# Neural-network predictions for known or invented materials (not first-principles results)

[ML-r2SCAN+U, with HSE06's ε∞] nickel aluminum palladium oxide NiAlPdO6 (Pc): low-frequency dielectric constant = 17.7